Approximate values from a learned model for materials that may not exist (not first-principles results).

We ran ML-r²SCAN+U shifted to the HSE06 gap on rhombohedral Ni1 O3 Pt1 (R-3) and found that its maximum theoretical PV efficiency for a 0.5-micrometer-thick absorber (direct absorption only) is 1.0 %.